Please note that all values here are machine-learned estimates of the indicated method's results, not actual calculations or measurements. Some random noise has been added.

What does ML-predicted DFT-HSE06 give for the E$_{bind}$ for neutral pair from neutral constituents (positive = bound) of the $\mathrm{Au_{i}}$-$\mathrm{V_{Si}}$ associate in 4H-silicon carbide? 7.88 eV.
For Bi(0001) on V-terminated V<sub>2</sub>AlC(0001) (211 MAX structure) with hydrogen at a coverage of 0.57 ML where the two meet (remark: not checked against measurements), ML-predicted DFT-r2SCAN gives the work of separation after relaxation as 1.7 J/m^2.
If you need the interface segregation energy (referenced to the dopant inside the semiconductor, negative if the best interface site attracts it) for silicon on the Ge sublattice placed at the TiO<sub>2</sub>-on-Ge(001) interface (remark: an idealized interface; a learned potential made the glass), ML-predicted DFT-r2SCAN gives -1.9 eV.
Based on ML-predicted DFT-r2SCAN, the segregation energy for bismuth on the Si sublattice at the interface between Mg<sub>0.8</sub>Al<sub>0.2</sub>O<sub>1.1</sub> and Si(001) (remark: an idealized interface; a learned potential made the glass) is estimated at about -0.8 eV.
As for the Au–B complex (Au_i–B_Si) in zinc-blende SiGe (F-43m, atomically ordered alloy), the pairing energy (energy released on pairing) for neutral defects with ML-predicted DFT-HSE06 comes out at 0.6 eV.
